Q: What does ML-r2SCAN+rVV10 with HSE06 band edges give for tetragonal Hf3Ge2(100) on orthorhombic BaNb2O6(021) (remark: this method failed a lab check)?
A: The n-SBH is 0.27 eV.

Q: What does ML-r2SCAN+rVV10 with HSE06 band edges give for CsCl-type TmTl(100) on zircon-type YVO4(100) (remark: this method failed a lab check; 4f levels left out)?
A: The n-SBH is 0.31 eV.

Task: estimate the ML-r2SCAN+rVV10 with HSE06 band edges result for I4/m Nb5Se4(110) on R-3m B6As(10-11) (remark: this method failed a lab check).
Answer: n-SBH 1.50 eV

Task: estimate the ML-r2SCAN+rVV10 with HSE06 band edges result for cubic ScSb(100) on tetragonal CdSnAs2(100), lattice match 2 (remark: this method failed a lab check).
Answer: n-SBH -0.17 eV

Q: What does ML-r2SCAN+rVV10 with HSE06 band edges give for Pm-3m LiTl(110) on Fm-3m K2Te(110), fit 2 (remark: this method failed a lab check)?
A: The n-SBH is 0.67 eV.

Task: estimate the ML-r2SCAN+rVV10 with HSE06 band edges result for P63/mmc NbSe2(0001) on Fm-3m BaS(100) (remark: this method failed a lab check).
Answer: n-SBH 2.58 eV

Task: estimate the ML-r2SCAN+rVV10 with HSE06 band edges result for δ-NbN(100) on cubic GaN(110) (remark: this method failed a lab check).
Answer: n-SBH 0.82 eV

Task: estimate the ML-r2SCAN+rVV10 with HSE06 band edges result for I4/mmm TiAl3(101) on F-43m BAs(110) (remark: this method failed a lab check).
Answer: n-SBH 1.23 eV

Task: estimate the ML-r2SCAN+rVV10 with HSE06 band edges result for antiperovskite Ti3AlN(111) on orthorhombic RuGa2(010) (remark: this method failed a lab check).
Answer: n-SBH 0.72 eV

Q: What does ML-r2SCAN+rVV10 with HSE06 band edges give for P-3m1 Ta2C(01-11) on P3121 AlPO4(10-10) (remark: this method failed a lab check)?
A: The n-SBH is 0.99 eV.

Q: What does ML-r2SCAN+rVV10 with HSE06 band edges give for Pm-3m CoAl(111) on P-4m2 AlInAs2(001) [zincblende (100)] (remark: this method failed a lab check)?
A: The n-SBH is 0.58 eV.

Q: What does ML-r2SCAN+rVV10 with HSE06 band edges give for 1T-PtTe2(0001) on orthorhombic InGaN2(100) [wurtzite (11-20)] (remark: this method failed a lab check)?
A: The n-SBH is 0.45 eV.

Q: What does ML-r2SCAN+rVV10 with HSE06 band edges give for 1T-PtTe2(0001) on cubic Y3Al5O12(110) (remark: this method failed a lab check)?
A: The n-SBH is 3.58 eV.

Q: What does ML-r2SCAN+rVV10 with HSE06 band edges give for hexagonal Ti(0001) on rhombohedral GeSb2Te4(0001) (remark: this method failed a lab check)?
A: The n-SBH is -0.10 eV.

Q: What does ML-r2SCAN+rVV10 with HSE06 band edges give for β-Mo2N(001) on orthorhombic Au2O3(010) (remark: this method failed a lab check)?
A: The n-SBH is 1.37 eV.

Q: What does ML-r2SCAN+rVV10 with HSE06 band edges give for α-Ti3SiC2(0001) on tetragonal AgAuF4(112) (remark: this method failed a lab check)?
A: The n-SBH is 0.95 eV.

Task: estimate the ML-r2SCAN+rVV10 with HSE06 band edges result for cubic LaCd(100) on trigonal SrZn2P2(10-11) (remark: this method failed a lab check).
Answer: n-SBH 0.40 eV

Task: estimate the ML-r2SCAN+rVV10 with HSE06 band edges result for Pm-3m SrTl(111) on R-3c AlF3(01-12), fit 4 (remark: this method failed a lab check).
Answer: n-SBH 2.01 eV

Task: estimate the ML-r2SCAN+rVV10 with HSE06 band edges result for AlB2-type YbSi2(11-21) on SnSe(010) (Cmcm) (remark: this method failed a lab check).
Answer: n-SBH 0.04 eV

Task: estimate the ML-r2SCAN+rVV10 with HSE06 band edges result for P-62m Pd2Ge(10-10) on P3221 SiO2(10-10) (remark: this method failed a lab check).
Answer: n-SBH 4.11 eV

Task: estimate the ML-r2SCAN+rVV10 with HSE06 band edges result for δ-Ni2Si(001) on SnSe(010) (Cmcm) (remark: this method failed a lab check).
Answer: n-SBH 0.10 eV

Task: estimate the ML-r2SCAN+rVV10 with HSE06 band edges result for hexagonal Zr(10-10) on orthorhombic AlGaN2(110) [wurtzite (10-10)], lattice match 3 (remark: this method failed a lab check).
Answer: n-SBH 1.74 eV

Task: estimate the ML-r2SCAN+rVV10 with HSE06 band edges result for I4/mcm Ta2Si(101) on P4/nmm Bi2OS2(001) (remark: this method failed a lab check).
Answer: n-SBH -0.28 eV

Q: What does ML-r2SCAN+rVV10 with HSE06 band edges give for cubic Nb3Al2C(110) on orthorhombic AgCuS(010) (remark: this method failed a lab check)?
A: The n-SBH is 0.48 eV.